Compound & Symmetry & Functional & Figure of merit ρλ along the optimal transport axis [×10⁻¹⁶ Ω m²] \\
\hline
monoclinic CaTa2Nb2Ag2Pd10 & P2/m & ML-r²SCAN & 12 \\
orthorhombic NiRhS & Pnma & ML-r²SCAN & 13 \\
tetragonal CaLiFeAs2 & I-4m2 & ML-r²SCAN & 80 \\
monoclinic CaTm2In7Ni2Sn5 & Cm & ML-r²SCAN & 19 \\
Ni8Ge3Pd4Pt10 & C2/m & ML-r²SCAN & 13 \\
tetragonal MoNi2Ru & I-4m2 & ML-r²SCAN & 8 \\
tetragonal ScTiAl2 & P4/mmm & ML-r²SCAN & 14 \\
Zr4Ti2In3N3 & Cmmm & ML-r²SCAN & 20 \\